None of the values below was calculated or measured; each is a machine-learned estimate of what the named method would yield. Some random noise has been added.

For the interface segregation energy (referenced to the dopant inside the semiconductor, negative if the best interface site attracts it) of a single Bi atom replacing Si placed at the TiIr3-on-Si(001) interface (remark: an idealized interface), surrogate r2SCAN yields about -0.8 eV.
Result for a single Ga atom replacing Ge at the interface between CaGe and Ge(001) (remark: an idealized interface), surrogate r2SCAN level, segregation energy: -0.3 eV.
Result for the amorphous HfSiO4/Si(001) heterointerface hosting the H_i defect (remark: an idealized interface; a learned potential made the glass), surrogate r2SCAN level, solute segregation energy (energy with the dopant at its preferred interface site less that with it in the semiconductor): about 0.09 eV.
Here the interfacial segregation energy (energy at the preferred interface site, taking the semiconductor interior as zero) for a substitutional P atom placed at the YZn3 (relaxed from COD 2106397)-on-Si(110) interface (remark: an idealized interface) is given by surrogate r2SCAN as -1.2 eV.
